Predictions of a model fitted to DFT for known or invented materials

With ML-r2SCAN+rVV10, we obtain for non-crystalline Al0.87P0.13O0.82N0.54 (remark: a learned potential made the glass) a formation energy per atom of -2.34 eV/atom.
With ML-DFT-r2SCAN, we obtain for NbPdTe (Pnma) an E_f of -0.35 eV/atom.
With ML-DFT-r2SCAN, we obtain for W3Sc/ZrO2 (remark: a learned potential made the glass) a W_sep (unrelaxed) of 4.00 J/m2.
Calculations on interstitial Ne in Sc2O3 (Cm) with an ML model of the study of a defect (r2SCAN, against HSE06's band edges) (remark: further charges may be stable) yield a mid-gap defect formation energy in the most favourable chemical-potential limit of 2.69 eV.